Approximate values: calculated results with some random noise added.

With the approximate HSE06 functional, the (+8/+6) charge transition level above the VBM for C on O's site next to Mo on In's site in bixbyite In2O3 (Ia-3) (remark: the host may rearrange around C_O–Mo_In(+8); C_O–Mo_In(+8) may not be converged; C_O–Mo_In(+6) has rearranged away from the named sites; C_O–Mo_In(+6) may not be converged; the host may rearrange around C_O–Mo_In(+6); a level of C_O–Mo_In may be missing) works out to about 0.37 eV.
The approximate r²SCAN data give the (-1/-2) charge transition level above the VBM for Na on Zn's site next to Na on Zn's site in wurtzite ZnO (P63mc) as about 0.8 eV.
[approximate PBE0] The (+4/+1) charge transition level above the VBM for the nitrogen-yttrium pair (NO–YHf) in tetragonal HfSiO₄ (#141) (remark: N_O–Y_Hf(+4) may not be converged; the host may rearrange around N_O–Y_Hf(+1); the host may rearrange around N_O–Y_Hf(+4)) is 2.0 eV.
In approximate HSE06, the (-1/-3) charge transition level above the VBM associated with the carbon-phosphorus pair (CSi–PSi) in beta-Si₃N₄ (#176) is about 4.51 eV.
According to approximate HSE06, the (-1/-2) charge transition level above the VBM for the carbon-carbon pair (CO–CO) in α-Al₂O₃ (#167) (remark: a level of C_O–C_O may be missing) equals about 5.23 eV.
The approximate HSE06 value of the (+1/0) charge transition level above the VBM for Mg on B's site next to Mg on B's site in h-BN (P63/mmc) (remark: the host may rearrange around Mg_B–Mg_B(+1); Mg_B–Mg_B can rearrange into a lower defect) is 1.0 eV.
Note that the approximate r²SCAN (-1/-2) charge transition level above the VBM for Ag on Si's site in diamond cubic Si (Fd-3m) is about 1.4 eV.
Modelling W on In's site next to a vacancy of In in InGaZnO4 (P2/m, an ordered alloy) with approximate HSE06, one finds that the (0/-1) charge transition level above the VBM is 3.35 eV.
For the vacancy-hydrogen pair (V_La–Hᵢ) in hexagonal La₂O₃ (#164) (remark: the host may rearrange around v_La–H_i(+1); the host may rearrange around v_La–H_i(0)), the (+1/0) charge transition level above the VBM at the approximate r²SCAN level of theory is 0.7 eV.
Checked the approximate r²SCAN (-2/-4) charge transition level above the VBM for a germanium–oxygen divacancy (VGe–VO) in α-quartz GeO₂ (remark: the host may rearrange around v_Ge–v_O(-4); v_Ge–v_O(-4) may not be converged; v_Ge–v_O can rearrange into a lower defect) and got about 4.5 eV.
The predicted (-1/-2) charge transition level above the VBM for the strontium-lithium pair (Sr_Hf–Liᵢ) in monoclinic HfO₂ (#14) (remark: at or just beyond a band edge in HSE06), using approximate r²SCAN, is 4.88 eV.
Turning to a vacancy of O next to interstitial H in β-Ga2O3 (C2/m) (remark: the atom fills the vacancy), the approximate HSE06 (+3/+1) charge transition level above the VBM amounts to 2.39 eV.
In this work, the (+1/0) charge transition level above the VBM for the fluorine-vacancy pair (FO–VSi) in zircon-type HfSiO₄ (remark: F_O–v_Si(+1) can rearrange into a lower defect; the host may rearrange around F_O–v_Si(+1); the host may rearrange around F_O–v_Si(0); F_O–v_Si can rearrange into a lower defect) at the approximate r²SCAN level is 0.4 eV.
The value we adopt for the approximate r²SCAN (+4/+1) charge transition level above the VBM of the nitrogen-yttrium pair (NO–YTi) in anatase (TiO₂) (remark: N_O–Y_Ti(+4) has rearranged away from the named sites; N_O–Y_Ti(+4) may not be converged; the host may rearrange around N_O–Y_Ti(+4)) is 1.18 eV.
